Machine-learning estimates, not calculations

monoclinic HfO2, complex of substitutional Na on the Hf site and Nb at a site normally held by Hf at nearest-neighbour separation; ML-HSE06; binding energy for Na_Hf(-3) + Nb_Hf(0) → Na_Hf–Nb_Hf(-3) 0.22 eV
crystalline InGaZnO4, with Ga and Zn ordered in rows, Y-on-In substitution next to Re occupying one Ga site; estimated HSE06; reaction energy gain for Re_Ga(+3) + Y_In(0) → Re_Ga–Y_In(+3) 0.08 eV
2H-AlN, Ni_Al-V_Al complex; ML-predicted HSE06; reaction energy gain for Ni_Al(0) + v_Al(+1) → Ni_Al–v_Al(+1) 0.49 eV
zinc-blende GaAs, B_Ga-C_i complex; ML-predicted HSE06; neutral-state association energy 0.85 eV
4H-SiC, complex of S on the C sublattice and Mg occupying one Si site at nearest-neighbour separation; ML-predicted HSE06; binding energy (positive if they attract) (Mg_Si(-1) + S_C(+2) → Mg_Si–S_C(+1)) 1.86 eV
monoclinic ZrO2, Mg on Zr's site next to a vacancy of Zr; estimated HSE06; binding energy (positive if they attract) (Fermi level at the host's own trapped hole's level) 0.59 eV
rock-salt MgO, Fe-on-Mg substitution and one Hf atom in place of a host Mg atom side by side; ML-estimated HSE06; binding energy (positive if they attract) (Fe_Mg(0) + Hf_Mg(+2) → Fe_Mg–Hf_Mg(+2)) 0.23 eV
wurtzite GaN, vacancy of Ga next to interstitial Li; surrogate HSE06; binding energy associated with v_Ga(0) + Li_i(+1) → v_Ga–Li_i(+1) 1.09 eV
α-Al2O3, complex of cadmium at an aluminum site and a V_Al vacancy; surrogate HSE06; equilibrium binding energy at the valence band's top 0.02 eV
BN (F-43m), Sn-on-B substitution paired with the C_i defect at nearest-neighbour distance; ML-estimated HSE06; binding energy at E_F = the valence band's top -1.18 eV
bixbyite In2O3, complex of an In atom occupying an O site and interstitial F; estimated HSE06; binding energy for In_O(+1) + F_i(-1) → In_O–F_i(0) 1.3 eV
Hf0.5Zr0.5O2 in hafnia's polar orthorhombic form, with Hf and Zr in alternate (001) planes, Ga on Hf's site next to P on Zr's site; ML-estimated HSE06; binding energy with pair and constituents neutral 4.39 eV
alpha-quartz GeO2 (P3121), Ag-on-Ge substitution next to the Mg-on-Ge substitution; ML-estimated HSE06 (remark: shallow levels aren't counted); transition level above valence band (-4/-5) 4.7 eV
Si-I, Co at an interstitial site as a nearest neighbour of one Na atom in an interstitial position; surrogate HSE06 (remark: shallow levels aren't counted); E_C − ε(+1/0) 0.12 eV
beta-Ga2O3 (C2/m), Cu on the Ga sublattice and Ni at an interstitial site side by side; ML-predicted HSE06; reaction energy gain for Cu_Ga(-2) + Ni_i(0) → Cu_Ga–Ni_i(-2) 0.8 eV
α-quartz SiO2, one Nb atom in place of a host Si atom directly beside Ge occupying one Si site; estimated HSE06; binding energy (positive if they attract) (Ge_Si(0) + Nb_Si(0) → Ge_Si–Nb_Si(0)) 0.11 eV